Properties predicted by machine learning (not simulated directly).

Calculations on Cs2SrSb3Pt2Se3 (space group P21/m, no. 11) with ML-HSE yield a predicted band gap of 0.00 eV. Calculations on Ca3SnTe4 (space group P4/mmm) with ML-HSE yield a predicted band gap of 0.93 eV. Calculations on Ge8IBr3Cl12 (space group C2221, no. 20) with ML-HSE yield a predicted band gap of 3.58 eV. Calculations on Nd4Te2Se3S (space group C2/c, no. 15) with ML-evGW0 (remark: 4f levels left out) yield a predicted band gap of 1.99 eV. Calculations on K2Hg2Te2S (space group C2/m, no. 12) with ML-HSE yield a predicted band gap of 1.22 eV. Calculations on Sc4Ti3In2O15 (space group R-3m, no. 166) with ML-GW (G₀W₀@r²SCAN) yield a predicted band gap of 4.22 eV. With ML-HSE06 with spin-orbit coupling, we obtain for Mn2SnSb4 (space group Pnma) a predicted band gap of 0.00 eV. Calculations on C10H4FMnO4Se (space group P-1) with ML-HSE yield a predicted band gap of 3.58 eV.